Ga5Al7O16 [R3m]; ML-r2SCANh; estimated E_g 3.74 eV
KLi3S2 [P-3m1], (12-32) surface; an ML model of the study of adsorption in HSE06 (starting from r2SCAN's structures); S adsorption energy (HSE06) 0.39 eV